Estimated by a model fitted to DFT

1. Fm-3m ScSe(100) on Pm-3m NdHg(111): estimated r²SCAN+rVV10 ideal work of separation 1.15 J/m^2
2. ZnSnF6 (01-12) deposited on Ca2SiO4 (010): estimated r²SCAN+rVV10 ideal work of separation 1.31 J/m^2
3. CuCrO2 (1-102) deposited on Cu3TaTe4 (100): estimated r²SCAN+rVV10 ideal work of separation 0.72 J/m^2
4. Pm-3m FeRh(100) on R-3c Ti2O3(11-20): estimated r²SCAN+rVV10 ideal work of separation 2.73 J/m^2
5. ZnF2 (110)/Ce (001) interface: estimated r²SCAN+rVV10 (remark: this method failed a lab check: a work of adhesion's change between two substrates) ideal work of separation 1.74 J/m^2
6. PtGe (001) deposited on Y2BiO2 (103): estimated r²SCAN+rVV10 ideal work of separation 1.33 J/m^2
7. V3B2 (100) deposited on SiC (110) [F-43m]: estimated r²SCAN+rVV10 (remark: this method failed a lab check: work of separation) ideal work of separation 4.07 J/m^2
8. Al3Sc(111) on BN(0001) (layered boron nitride structure): estimated r²SCAN+rVV10 (remark: this method failed its lab check) ideal work of separation 0.33 J/m^2
9. PtIn2 (110) deposited on Nb3B4 (001): estimated r²SCAN+rVV10 ideal work of separation 3.01 J/m^2
10. Zr3O (0001) deposited on Si (111): estimated r²SCAN+rVV10 (remark: this method failed a lab check: work of separation) ideal work of separation 3.71 J/m^2
11. Pm-3m LaMg(110) on P21/c Ca3WO6(001): estimated r²SCAN+rVV10 (remark: this method failed a lab check: work of separation) ideal work of separation 1.36 J/m^2
12. SrO (100) deposited on Ba2SnO4 (001): estimated r²SCAN+rVV10 ideal work of separation 0.49 J/m^2
13. Cr2AlC (0001) deposited on MoN (11-20): estimated r²SCAN+rVV10 ideal work of separation 4.68 J/m^2
14. ZrSi (111) deposited on TiB2 (0001): estimated r²SCAN+rVV10 ideal work of separation 4.27 J/m^2
15. Pd3Te2 (010) deposited on MgGeP2 (110): estimated r²SCAN+rVV10 (remark: this method failed a lab check: work of separation) ideal work of separation 1.15 J/m^2
16. V8N (110) deposited on Hf3Al3C5 (0001): estimated r²SCAN+rVV10 ideal work of separation 3.45 J/m^2
17. AlN (11-20) deposited on YScO3 (110): estimated r²SCAN+rVV10 ideal work of separation 2.69 J/m^2
18. Sr (10-10) deposited on Pr (0001): estimated r²SCAN+rVV10 ideal work of separation 1.1 J/m^2
19. Ni3Si (110) deposited on Ta4AlC3 (0001): estimated r²SCAN+rVV10 ideal work of separation 5.09 J/m^2
20. LaCu2 (0001) deposited on TaB (111): estimated r²SCAN+rVV10 ideal work of separation 3.55 J/m^2
21. hexagonal La (0001) deposited on TiIr3 (100): estimated r²SCAN+rVV10 ideal work of separation 4.2 J/m^2
22. Pd7Se4 (010) deposited on Cu3Sn (001): estimated r²SCAN+rVV10 ideal work of separation 2.06 J/m^2
23. R-3m Ba2PCl(0001) on F-43m AlAs(111)A: estimated r²SCAN+rVV10 ideal work of separation 0.71 J/m^2
24. Co2Al9 (001) deposited on Ni3P (100): estimated r²SCAN+rVV10 ideal work of separation 3.54 J/m^2
25. Cr3C (011) deposited on hexagonal Co (10-10): estimated r²SCAN+rVV10 ideal work of separation 5.07 J/m^2
26. CuAu3 (111) deposited on Pd3Sn (111): estimated r²SCAN+rVV10 ideal work of separation 2.72 J/m^2
27. Nb3Au (110) deposited on YMg (100): estimated r²SCAN+rVV10 ideal work of separation 3.01 J/m^2
28. Fd-3m MgRh2O4(110) on F-43m CdSe(110): estimated r²SCAN+rVV10 ideal work of separation 1.74 J/m^2
29. Na2O (111) deposited on Pd3P2S8 (0001): estimated r²SCAN+rVV10 ideal work of separation 0.31 J/m^2
30. t-ZrO2 (100) deposited on Sr2SnS4 (010): estimated r²SCAN+rVV10 ideal work of separation 0.93 J/m^2
31. Mo3B2 (100) deposited on GdNbO4 (110): estimated r²SCAN+rVV10 (remark: this method failed a lab check: work of separation) ideal work of separation 1.76 J/m^2
32. PtSe2 (0001) deposited on CaWO4 (112): estimated r²SCAN+rVV10 (remark: this method failed a lab check: work of separation) ideal work of separation 0.3 J/m^2